Estimated by a model fitted to DFT

| Formula | Symmetry | Case | Method | Migration barrier [eV] |
|---|---|---|---|---|
| GaSb | - | Co diffusing interstitially, +2 charge state | estimated HSE06 | 0.62 |
| 4H-SiC | No. 186 | P diffusing interstitially, +1 charge state | ML-estimated r2SCAN | 1.61 |
| CdTe | - | Co diffusing interstitially, +2 charge state | ML-r2SCAN | 0.48 |
| rutile SnO2 | No. 136 | I diffusing interstitially, -1 charge state | ML-predicted HSE06 | 0.56 |
| YF3 | Pnma | Sb migration by the interstitial mechanism, orthorhombic, charge +5 | surrogate HSE06 | 2.36 |
| ZnTe | - | vacancy-mediated Ga diffusion on the Te sublattice, +3 charge state | ML-predicted HSE06 | 1.41 |
| fluorite-type NiSi2 | No. 225 | F diffusing interstitially | estimated r2SCAN | 0.69 |
| zircon-type ZrSiO4 | No. 141 | vacancy-mediated Cl diffusion on the O sublattice, +3 charge state | estimated r2SCAN | 2.84 |
| ZnO | - | Lu diffusing interstitially, +3 charge state | ML-HSE06 | 1.18 |
| cuprite Cu2O | No. 224 | Mn diffusing interstitially, neutral | ML-estimated r2SCAN | 0.49 |
| Ge | - | vacancy-mediated Re diffusion on the Ge sublattice, +1 charge state | estimated r2SCAN | 1.55 |
| GaP | - | vacancy-mediated Si diffusion on the Ga sublattice, -2 charge state | ML-r2SCAN | 2.55 |
| α-quartz SiO2 | No. 154 | vanadium diffusing interstitially, +3 charge state | estimated r2SCAN | 0.55 |
| BAs | F-43m | Re migration by the interstitial mechanism, zinc-blende, charge +3 | ML-predicted r2SCAN | 2.4 |
| InP | - | He diffusing interstitially, neutral | surrogate r2SCAN | 0.78 |
| orthorhombic Si2N2O | No. 36 | Al diffusing interstitially, -1 charge state | ML-r2SCAN | 1.43 |